Estimated by a model fitted to DFT

Compound & Space group & System & Method & Result \\
\hline
β-Ga2O3 & - & La–Si defect pair (La_Ga–Si_O) & ML-predicted DFT-HSE06 & E_bind (neutral pair from neutral constituents, isolated defects minus complex) 0.07 eV \\
m-HfO2 & - & F–Cr defect pair (F_O–Cr_i) & ML-estimated DFT-HSE06 & E_bind (F_O• + Cr_i•• → (F_O-Cr_i)•••, isolated defects minus complex) -0.41 eV \\
4H-SiC & P63mc & interstitial Li next to interstitial Na & estimated DFT-HSE06 & E_bind (Li_i′ + Na_i• → (Li_i-Na_i)×, isolated defects minus complex) 1.08 eV \\
rutile (TiO2) & - & As–Be defect pair (As_Ti–Be_Ti) & estimated DFT-HSE06 & E_bind (neutral pair from neutral constituents, isolated defects minus complex) 2.42 eV \\
romarchite (SnO) & - & Be–Ga defect pair (Be_Sn–Ga_Sn) & surrogate DFT-HSE06 & E_bind (p-type limit, EF = Ev, isolated defects minus complex) 0.18 eV \\
sinoite (Si2N2O) & - & N–Nb defect pair (N_O–Nb_Si) & surrogate DFT-HSE06 & E_bind (p-type limit, EF = Ev, isolated defects minus complex) -0.08 eV \\
α-quartz SiO2 & P3221 & interstitial F next to interstitial K & ML-estimated DFT-HSE06 & E_bind (F_i′ + K_i• → (F_i-K_i)×, isolated defects minus complex) 1.52 eV \\
hafnon (HfSiO4) & - & Ag–H defect pair (Ag_Hf–H_i) & surrogate DFT-HSE06 & E_bind (Ag_Hf′′′ + H_i• → (Ag_Hf-H_i)′′, isolated defects minus complex) 2.06 eV \\